ML-r2SCAN+U predicts that Tl2MnBr4·2H2O [I-42m, #121] has a hole mass of 1.57 m_e. ML-r2SCAN meta-GGA gives CaLa2S2F4 [I4/mmm, #139] a hole mass of 0.89 m_e. ML-r2SCAN meta-GGA gives CsLiY2F8 [Cmcm, #63] a hole mass of 9.8 m_e. ML-r2SCAN, averaged at 300 K, over all directions gives LiSiB [Pnma, #62] a mean hole mass of 0.289 mₑ.